Sb [R-3m], dilute solid solution of gold by ML-r²SCAN+rVV10 => enthalpy of solution from the pure element 0.6 eV
Ga0.25In0.75As/Mg0.125Zn0.875Te heterojunction, (001) orientation, at the in-plane lattice constant of InP by ML-HSE06 + spin-orbit coupling (remark: this method failed a lab check) => valence-band edge of the first layer above that of the second layer 0.0 eV
Mn2NiO3 [C2/c] by ML-optB88-vdW => predicted band gap 0.5 eV
Hf4AuAlC2 [I4/mmm] by ML-HSE06 hybrid DFT => predicted band gap 0.0 eV
Mg3WN4 [Pmn21], Pt on Mg's site, in the growth that favours it most by ML-r²SCAN with HSE06 band edges (remark: further charges may be stable) => midgap formation energy 4.6 eV
SrTi0.25Sn0.75O3/Bi0.5Y0.5ScO3 heterojunction, (001) orientation, at the in-plane lattice constant of SrSnO3 by an ML model of a dielectric-dependent hybrid + spin-orbit coupling (remark: this method failed a lab check) => valence-band edge of the first layer above that of the second layer -1.2 eV
K3InP2 [Ibam], (010) slab by ML-r²SCAN+rVV10 => E_vac − E_VBM 2.3 eV
PrPbO3 [Pnma] by ML-r²SCAN+U (remark: without LO-TO splitting) => highest-frequency Γ mode without LO–TO splitting 525 1/cm